Estimated by a model fitted to DFT

ML-r2SCAN+rVV10 predicts that P63/mmc Cd(10-11) on I-42m Ag2ZnSnS4(001) (remark: this method failed a lab check: work of separation) has a work of separation (WoS) of 0.93 J/m².
ML-r2SCAN+rVV10 predicts that Y(0001) on NiSi(111) (MnP structure) (remark: this method has passed no lab check, and failed one on pairs that react) has an interfacial cleavage energy of 3.42 J/m².
ML-r2SCAN+rVV10 gives hexagonal WC(11$\bar{2}$0) on cubic La(100) a work of separation (WoS) of 3.41 J/m².
ML-r2SCAN+rVV10 gives hexagonal LaGa$_2$(0001) on cubic LaNi$_2$(100) a work of separation (WoS) of 2.76 J/m².
ML-r2SCAN+rVV10 gives cubic Co$_2$FeAl(110) on tetragonal ZnSiAs$_2$(110) (remark: this method failed a lab check: work of separation) a work of separation (WoS) of 2.38 J/m².
ML-r2SCAN+rVV10 predicts that tetragonal HfSiS(001) on tetragonal PbClF(001) (remark: this method failed a lab check: work of separation) has a work of separation (WoS) of 0.26 J/m².
ML-r2SCAN+rVV10 predicts that cubic ZrIr$_3$(100) on cubic LaMg$_3$(100) has a work of separation (WoS) of 3.93 J/m².
ML-r2SCAN+rVV10 gives Pm-3m SrHg(110) on Cmcm ScGe2(021) a work of separation (WoS) of 1.83 J/m².